Surrogate-model predictions

According to ML-predicted HSE06, the Ag_Si-Na_i associate in 4H-SiC in P63mc (remark: shallow levels aren't counted) has a (0/−1) CTL above the VBM of 1.16 eV.